Q: What does ML-r2SCAN+rVV10 with HSE06 band edges give for the BaO (110)/TiN (001) interface?
A: The Schottky barrier height for electrons is -0.1 eV.

Task: estimate the ML-r2SCAN+rVV10 with HSE06 band edges result for K(110) on LiGaO2(010) (β-NaFeO2 structure).
Answer: Schottky barrier height for electrons 0.6 eV

Q: What does ML-r2SCAN+rVV10 with HSE06 band edges give for W(110) on NaF(001) (rock salt structure)?
A: The Schottky barrier height for electrons is 3.4 eV.

Task: estimate the ML-r2SCAN+rVV10 with HSE06 band edges result for the Mg-terminated KMgF3 (001)/Pd (001) interface.
Answer: Schottky barrier height for electrons 5.1 eV